Estimated by a model fitted to DFT

{"formula": "P6̄m2 MoP(101̄0)/P6₃mc BeO(112̄0)", "xc": "ML-predicted r2SCAN+rVV10", "remark": "this method failed a lab check: work of separation", "work of separation [J/m²]": 0.46}
{"formula": "Pm3̄m LuMg(110)/Fm3̄m PbSe(110)", "xc": "ML-predicted r2SCAN+rVV10", "remark": "this method failed a lab check: work of separation", "work of separation [J/m²]": 1.81}
{"formula": "C2/c LiTa₃O₈(110)/Cmcm CaPtO₃(110)", "xc": "ML-predicted r2SCAN+rVV10", "work of separation [J/m²]": 1.75}
{"formula": "Fm3̄m PbS(110)/Fm3̄m NaCl(100)", "xc": "ML-predicted r2SCAN+rVV10", "work of separation [J/m²]": 0.29}
{"formula": "Cmcm ZrSi2(010) on Pm-3n W(111)", "xc": "ML-predicted r2SCAN+rVV10", "work of separation [J/m²]": 5.15}
{"formula": "Pm3̄m LaCd(110)/I4/mmm NbPd₃(112)", "xc": "ML-predicted r2SCAN+rVV10", "work of separation [J/m²]": 3}
{"formula": "P63/mmc Nb2GaC(10-10) on Im-3m Na(110)", "xc": "ML-predicted r2SCAN+rVV10", "work of separation [J/m²]": 0.91}
{"formula": "Fd3̄m LaPt₂(111)/R3̄ MgPSe₃(0001)", "xc": "ML-predicted r2SCAN+rVV10", "remark": "this method failed a lab check: work of separation", "work of separation [J/m²]": 1.44}
{"formula": "Pm3̄n V₃Sb(110)/Pnnm PtGe₂(110)", "xc": "ML-predicted r2SCAN+rVV10", "work of separation [J/m²]": 4.49}
{"formula": "P6̄m2 WN(101̄0)/Pm3̄m HfRu(110)", "xc": "ML-predicted r2SCAN+rVV10", "work of separation [J/m²]": 3.07}
{"formula": "P6₃/mmc AlTi₄N₃(0001)/P6₃/mmc Pt₂Si₃(0001)", "xc": "ML-predicted r2SCAN+rVV10", "work of separation [J/m²]": 4.48}
{"formula": "Fm-3m NbC(100) on I4/mcm Hf2Si(101)", "xc": "ML-predicted r2SCAN+rVV10", "work of separation [J/m²]": 3.17}
{"formula": "P4/ncc Sr₃SiO₅(101)/R3̄m Ge₄As₂Te₇(0001)", "xc": "ML-predicted r2SCAN+rVV10", "work of separation [J/m²]": 0.63}
{"formula": "P4/mmm PdHg(101) on Pm-3m Ba3SnO(111)", "xc": "ML-predicted r2SCAN+rVV10", "work of separation [J/m²]": 1.79}
{"formula": "I4₁/amd Sn(100)/Pnna BiNbO₄(010)", "xc": "ML-predicted r2SCAN+rVV10", "remark": "this method failed a lab check: work of separation", "work of separation [J/m²]": 0.33}
{"formula": "I4/mcm Ta2B(211) on Im-3m Na(100)", "xc": "ML-predicted r2SCAN+rVV10", "work of separation [J/m²]": 1.3}